Properties predicted by machine learning for real and hypothetical materials (not calculations):

Compound & Symmetry & Case & Method & Remark & Result \\
\hline
Nd2Pd2O5 & P42/m & neutral Pd vacancy, Pd-rich & ML-r2SCAN+U & - & ΔE$_{f}$ 2.89 eV \\
SrNbRhAs$_{2}$ & I-4m2 & - & ML-HSE & - & estimated bandgap energy 0.00 eV \\
amorphous Co$_{52}$La$_{30}$Ge$_{18}$ & - & - & ML-r²SCAN & a learned potential made the glass & mass density ρ$_{m}$ 7.33 g/cm³ \\
InAs0.1875P0.8125/Al0.3125Ga0.6875P0.625Sb0.375 on GaAs(001) & - & - & ML-HSE06 + SOC & this method failed a lab check & valence band discontinuity ΔE$_{v}$ (positive if higher in InAs$_{0.1875}$P$_{0.8125}$) -0.31 eV \\
ZrSiTe–single-layer PbI$_{2}$ interface & - & - & ML-r2SCAN+rVV10 & - & unrelaxed W$_{sep}$ 0.19 J m⁻² \\
Ir2MoSi & P4/mmm & - & ML-r²SCAN & - & estimated bandgap energy 0.00 eV \\
amorphous Si$_{0.47}$Y$_{0.45}$Al$_{0.08}$O$_{1.37}$N$_{0.24}$ & - & - & ML-r2SCAN+rVV10 & a learned potential made the glass & Young's modulus of elasticity 108 GPa \\
Cr$_{2}$(TeO$_{3}$)$_{3}$ & P6$_{3}$/m & neutral O-site vacancy (VO), O-rich & ML-r²SCAN & - & ΔE$_{f}$ 3.06 eV \\
HfFeCo2B & P4/mmm & - & ML-r²SCAN & - & average linear thermal expansivity at T = 300 K 8.3 ppm/K \\
Pt(111) (Fm-3m)/AgCuS(100) (Cmcm) stack & - & - & ML-r2SCAN+rVV10 with HSE06 band edges & this method failed a lab check & Schottky barrier height for electrons 0.67 eV \\
BaCdAsF & P4/nmm & (001) slab, from the bulk band edges & ML-r2SCAN+rVV10 & - & valence band maximum below the vacuum level 3.58 eV \\
amorphous Se$_{58}$Ga$_{22}$Te$_{20}$ & - & - & ML-r²SCAN & a learned potential made the glass & DC dielectric constant 17.0 \\
lutetium pyrosilicate & P2$_{1}$/c & (100) slab, from the bulk band edges & ML-HSE & - & valence band maximum below the vacuum level 8.87 eV \\
amorphous Se$_{56}$Sb$_{17}$Ge$_{15}$Si$_{12}$ & - & - & ML-r2SCAN+D3 & a learned potential made the glass & formation energy per atom -0.22 eV atom⁻¹ \\
double-layer Ba(OH)$_{2}$(H$_{2}$O) & - & - & ML-r2SCAN+rVV10 & this method failed a lab check & W$_{sep}$ 0.578 J m⁻² \\
LuGa$_{2}$Sn & Fm-3m & (100) slab & ML-r²SCAN & - & surface energy 0.65 J m⁻² \\